Machine-learning estimates, not calculations

At the ML-predicted r2SCAN+rVV10 level, RbPrSe2(10-14)/Ca2Si(100) shows a work of separation of 0.89 J/m².
At the ML-predicted r2SCAN+rVV10 level, I4/mmm In(101) on Pnma NiSi(111) shows a work of separation of 2.32 J/m².